Q: What does ML-r2SCAN+rVV10 give for BL BaPSe₃ (remark: this method failed a lab check)?
A: The work of separation is 0.252 J/m².

Task: estimate the ML-r2SCAN+rVV10 result for BL Mn₂SeS₂ (remark: this method failed a lab check).
Answer: work of separation 0.409 J/m²

Task: estimate the ML-r2SCAN+rVV10 result for BL MoOsSe₄ (remark: this method failed a lab check).
Answer: work of separation 0.355 J/m²

Task: estimate the ML-r2SCAN+rVV10 result for BL BiOI (remark: this method failed a lab check).
Answer: work of separation 0.270 J/m²

Task: estimate the ML-r2SCAN+rVV10 result for BL ZnHI (remark: this method failed a lab check).
Answer: work of separation 0.201 J/m²

Task: estimate the ML-r2SCAN+rVV10 result for bilayer MnTe (remark: this method failed a lab check).
Answer: work of separation 0.318 J/m²

Q: What does ML-r2SCAN+rVV10 give for BL ZrF₄ (remark: this method failed a lab check)?
A: The work of separation is 0.452 J/m².

Task: estimate the ML-r2SCAN+rVV10 result for BL CdCl₂ (remark: this method failed a lab check).
Answer: work of separation 0.181 J/m²